Bi15 Ga1 O64 V16 (I-4m2) was studied in ML-DFT (r2SCAN), where its hole effective mass mh* equals 4.0 m0.

Cu3 Ga2 O6 V1 (P6_3/mcm) was studied in ML-r²SCAN+U, where its hole effective mass mh* equals 4.9 m0.

Within ML-DFT (r2SCAN), Ra2CrNbO6 (Fm-3m) is found to have a hole effective mass mh* of 3.8 m0.

C12H12Cl4Cu2P6 (P-1) was studied in ML-r²SCAN+rVV10, where its hole effective mass mh* equals 12.1 m0.

Within ML-DFT (r2SCAN), Ca1 Mg4 O5 (P-1) is found to have a hole effective mass mh* of 2.41 m0.

B1 F7 Ge1 K1 (P2_1) was studied in ML-r²SCAN+rVV10, where its hole effective mass mh* equals 19.4 m0.

Li1 Na1 Te2 Zn1 (P2_1/c) was studied in ML-r²SCAN, averaged at 300 K, over all directions, where its average effective mass of holes equals 0.78 m0.

Within ML-r²SCAN+U, O6 Si1 Ta1 W1 (P-1) is found to have a hole effective mass mh* of 8.5 m0.

Al35NbN36 (P3m1) was studied in ML-r²SCAN, without spin-orbit coupling, averaged at 300 K, over all directions, where its average effective mass of holes equals 10.5 m0.

Within ML-r²SCAN+rVV10, La4 P2 Se9 (Pbcn) is found to have a hole effective mass mh* of 1.79 m0.

Ag1 B1 O4 Si1 (P-1) was studied in ML-DFT (r2SCAN), where its hole effective mass mh* equals 5.3 m0.

Within ML-DFT (r2SCAN), Ba1 H3 Na1 Rh1 (P1) is found to have a hole effective mass mh* of 2.11 m0.